compound & space group & case & theory & isotopically pure lattice thermal conductivity [W/(m K)] \\
\hline
K4Ti8AlGa3O24 & Pnma & at 300 K & ML-DFT (r2SCAN) & 2.69 \\